# Estimates from a network trained on simulations for materials that may not exist (not simulated directly)

According to ML-r2SCAN+rVV10, tetragonal HgMnAl4Se8 (space group P-4) (T = 300 K) has an isotopically pure lattice thermal conductivity of 2.37 W/(m K).
At the ML-r2SCAN level, the SiGe(100)–ZrZn interface shows an interface energy of -0.04 J/m².
According to ML-r2SCAN, the orthorhombic CaEuAgP3(010) surface (space group Fmmm) has a work function of 3.11 eV.
At the ML-r2SCAN+rVV10 level, a copper(100) contact to monolayer germanium selenide shows a unrelaxed work of separation of 1.34 J/m².
According to ML-r2SCAN, amorphous Si0.72Ta0.17La0.11OxNy (N/(N+O) = 0.3) (remark: a learned potential made the glass) has a formation energy of -2.36 eV/atom.
According to ML-HSE06 + SOC, AlAs0.1875P0.8125/InP0.6875Sb0.3125 on InP(001) (remark: this method failed a lab check) has a hole barrier from the first layer into the second of -0.90 eV.
According to ML-r2SCAN+rVV10, monoclinic BaMg4Bi4Os (space group P2_1/m) has a bulk modulus of 42.7 GPa.
According to ML-PBEsol, Mg2AlC (space group R3m) has a phonon-limited resistivity at 300 K of 9.7 μΩ cm.
According to ML-r2SCAN, the monoclinic Ti6Cr2Ge4C3(001) surface (space group C2/c) has a work function of 4.62 eV.
At the ML-r2SCAN+rVV10 level, matlockite-type barium hydride chloride (001) grown on tetragonal barium orthostannate (001) (remark: this method failed a lab check) shows a work of separation of 0.30 J/m².
According to ML-r2SCAN+rVV10, amorphous ZnO-MgO-Ga2O3-SnO2 (19.4 mol% MgO, 10.8 mol% SnO2 and 7.5 mol% Ga2O3, balance ZnO) (remark: a learned potential made the glass) has a formation energy of -1.87 eV/atom.
At the ML-r2SCAN+rVV10 level, titanium(0001) deposited on tin monoxide (001) (remark: this method failed a lab check) shows a work of separation of 1.69 J/m².
According to ML-HSE06, SrIr2GeAs (space group I4mm) has a predicted band gap of 0.00 eV.
At the ML-r2SCAN+rVV10 level, orthorhombic SrNdIr2 (space group Amm2) shows a shear modulus of 32.0 GPa.
At the ML-r2SCAN+rVV10 level, cubic ytterbium(100) grown on kesterite-type CZTS(001) (remark: this method failed a lab check) shows a work of separation of 3.91 J/m².
According to ML-HSE06, orthorhombic CsAl3O8 (space group Pnma) has a predicted band gap of 5.48 eV.